Surrogate-model predictions

TaMoN(001) (P4/nmm)/Mo3B2(100) (P4/mbm)
functional: ML-estimated r2SCAN+rVV10
work of separation: 3.62 J/m²

Pnma ZrPtGe(001) on R-3m NaErS2(10-14)
functional: ML-estimated r2SCAN+rVV10
remark: this method failed a lab check: work of separation
work of separation: 1.14 J/m²